Properties predicted by machine learning for materials that may not exist (not first-principles results):

[ML-r²SCAN with hybrid band edges] GaN with a Hf₀.₇Sm₀.₃O₁.₅₉N₀.₁₈ overlayer (remark: a learned potential made the glass; this method failed a lab check; 4f levels left out): electron injection barrier = 1.57 eV
[ML-r2SCAN] monoclinic Ca₂CuGe (P2₁/m, #11), (110)-oriented surface: workfunction = 2.60 eV
[ML-r2SCAN] monoclinic AgCr₃Se₅ (C2/m, #12): effective mass of electrons = 1.58 mₑ
[ML-r2SCAN] AlN(10-10) with a TiAl overlayer: interfacial energy per unit area (γ_int) = 1.90 J/m²
[ML-r2SCAN] orthorhombic Na₃CuTe₂ (Ibam, #72), (021)-oriented surface: ionization potential (IP) = 3.70 eV
[ML-HSE06] monoclinic Sn₇VO₁₆ (C2, #5): estimated VBM–CBM gap = 2.62 eV
[ML-r2SCAN] triclinic PbMoO₃(SO₃) (P-1, #2): estimated VBM–CBM gap = 1.96 eV
[ML-r²SCAN+U] Ba4Mn3PbF18 (R-3): bulk modulus B0 = 63 GPa
[ML-r2SCAN] tetragonal Pd₂Rh₅GaB₂ (P4/mbm, #127), one gallium and one palladium atom with their lattice sites swapped, charge: 0: close anti-site pair energy = 1.18 eV
[ML-HSE06] orthorhombic strontium zinc niobate (Pbcn, #60), (112)-oriented surface, from the bulk band edges: ionization potential (IP) = 7.24 eV
[ML-r2SCAN] orthorhombic Lu₃ScGa₉Fe₃O₂₄ (Fddd, #70): formation energy per atom = -2.46 eV/atom
[ML-r²SCAN+rVV10] BL MoO₂I₂ (remark: this method failed a lab check): W_sep = 0.256 J/m²